ML estimates:

[an ML model of the study of a defect (r2SCAN, against HSE06's band edges)] O₆Sc₂W (P321), H interstitial defect (remark: further charges may be stable): ΔHf of the defect at EF = E_VBM + Eg/2 in its most favorable growth limit = -0.28 eV
[ML-r2SCAN+rVV10 with HSE06 band edges] P63/mmc Co(10-11) on Cmc21 Si2N2O(010) (remark: this method failed a lab check): n-SBH = 4.10 eV
[ML-DFT (r2SCAN)] PtReN2 (P-6m2), (10-10) surface: surface energy σ = 2.32 J/m²
[ML-r2SCAN with HSE06 band edges] AlGaN₂(101̄0)–Mg₂Y interface (remark: this method failed a lab check): n-SBH = 1.69 eV